ML-DD-RSH-CAM with spin-orbit coupling predicts that Nb2SnO7 in No. 227 has a predicted bandgap energy of 5.43 eV.